Estimates for ideal, clean interfaces

Task: estimate the ML-estimated r²SCAN+rVV10 result for Pnnm PtGe2(110) on C2/m TiO(20-1).
Answer: work of separation W_sep 2.25 J/m2

Q: What does ML-estimated r²SCAN+rVV10 give for FeNi3(100) covered by Fe(100)?
A: The work of separation W_sep is 4.75 J/m2.

Task: estimate the ML-estimated r²SCAN+rVV10 result for Ti2AlN(0001) covered by CrO2(101).
Answer: work of separation W_sep 5.91 J/m2

Task: estimate the ML-estimated r²SCAN+rVV10 result for Ti(0001) covered by Lu(10-10).
Answer: work of separation W_sep 3.36 J/m2

Task: estimate the ML-estimated r²SCAN+rVV10 result for P-3m1 Ta2C(01-11) on Pm-3m YPd3(110).
Answer: work of separation W_sep 3.43 J/m2

Task: estimate the ML-estimated r²SCAN+rVV10 result for K2SiF6(111) covered by HfIr3(111) (remark: this method failed a lab check: work of separation).
Answer: work of separation W_sep 0.6 J/m2

Task: estimate the ML-estimated r²SCAN+rVV10 result for V5Si3(100) covered by Mo5Si3(100).
Answer: work of separation W_sep 5.28 J/m2

Task: estimate the ML-estimated r²SCAN+rVV10 result for Cmcm CrB(010) on P63/mmc Ti(10-10).
Answer: work of separation W_sep 5.65 J/m2